Estimates, from a fitted model

Columns: ML-estimated highest Raman-active frequency [cm⁻¹]; ML-estimated hardness [HV]; ML-estimated rigidity modulus [gigapascals]; ML-estimated bulk modulus [GPa]
CsCaNO₄ is 1358, 150, 17.7, 38
SrYbO₃ is 630, 719, 56, 120
Tb₂Co₃Ge₂ is 284, 706, 62, 120
Sr₄Ti₅Ge₄O₂₂ is 895, 630, 54, 110
NiS1.64Te0.36 (Pa-3) is 404, 524, 44.5, 77
AsSe₃ is 290, 47, 9.8, 13
Ba₃Zr₃In₂Ga₄N₁₂ is 755, 1000, 63, 120
H₉K₂Mn is 1955, 140, 11.7, 18
S₂CuRh is 409, 350, 34.5, 110
EuPt₂Si₂ is 368, 627, 48.1, 140
NiCO2 is 1580, 470, 35.9, 58
HAg3(IrO3)2 is 1297, 430, 27.4, 120
ErAlO₃ is 729, 1300, 123, 210
YNb₂O₄ is 699, 1200, 93, 180
RbO₈ is 1393, 130, 6.9, 12
Cs₅BaRe₂F₁₅ is 579, 180, 11.6, 26